Calculated results with some random noise added

α-quartz SiO2 (space group P3221), B on Si's site next to P on Si's site by approximate hybrid DFT (HSE06) → binding energy E$_{b}$ for neutral defects (energy released on pairing) 6.17 eV
c-Si, P-P pair (PSi–PSi) by approximate hybrid DFT (HSE06) → binding energy E$_{b}$ for Fermi level at the conduction band minimum (energy released on pairing) 0.39 eV
h-BN (space group P63/mmc), B on N's site next to interstitial H by approximate hybrid DFT (HSE06) → binding energy E$_{b}$ for neutral defects (energy released on pairing) 3.46 eV
4H-SiC (space group P63mc), Al on Si's site next to F on C's site by approximate hybrid DFT (HSE06) → binding energy E$_{b}$ for neutral defects (energy released on pairing) 4.25 eV
baddeleyite (ZrO$_{2}$), Ge-Ti pair (GeZr–TiZr) by approximate hybrid DFT (HSE06) → binding energy E$_{b}$ for Ge$_{\mathrm{Zr}}^{0}$ + Ti$_{\mathrm{Zr}}^{0}$ → (Ge$_{\mathrm{Zr}}$-Ti$_{\mathrm{Zr}}$)$^{0}$ (energy released on pairing) 0.54 eV
alpha-GaN, As-Be pair (AsN–BeGa) by approximate hybrid DFT (HSE06) (remark: As_N–Be_Ga(+4) can rearrange into a lower defect; As_N–Be_Ga(+4) has rearranged away from the named sites; As_N–Be_Ga(+4) may not be converged; As_N–Be_Ga can rearrange into a lower defect) → binding energy E$_{b}$ for As$_{\mathrm{N}}^{+1}$ + Be$_{\mathrm{Ga}}^{0}$ + 3 h⁺ → (As$_{\mathrm{N}}$-Be$_{\mathrm{Ga}}$)$^{+4}$ (energy released on pairing) 2.66 eV
o-HfO$_{2}$ (space group #29), Mg-Si pair (MgHf–SiHf) by approximate hybrid DFT (HSE06) (remark: some electrons of Mg_Hf–Si_Hf(-4) may be the host's own; Mg_Hf–Si_Hf(-4) may not be converged) → binding energy E$_{b}$ for Mg$_{\mathrm{Hf}}^{-2}$ + Si$_{\mathrm{Hf}}^{-2}$ → (Mg$_{\mathrm{Hf}}$-Si$_{\mathrm{Hf}}$)$^{-4}$ (energy released on pairing) -0.45 eV
wurtzite AlN (space group P63mc), Sc on Al's site next to Ti on Al's site by approximate hybrid DFT (HSE06) → binding energy E$_{b}$ for Sc$_{\mathrm{Al}}^{0}$ + Ti$_{\mathrm{Al}}^{+1}$ → (Sc$_{\mathrm{Al}}$-Ti$_{\mathrm{Al}}$)$^{+1}$ (energy released on pairing) -0.1 eV